* Ca5Bi3Sb2Au3 in #12: ML-r2SCAN+rVV10 imaginary dielectric function ε2 (interband only) at 5 eV 6.56